Machine-learning estimates, not calculations

| Formula | Theory | Ideal work of separation (W_sep) [J m-2] |
|---|---|---|
| I-4 ZnGa2Se4(001) on I-42m Cu2ZnGeSe4(001) | ML-estimated r²SCAN+rVV10 | 0.93 |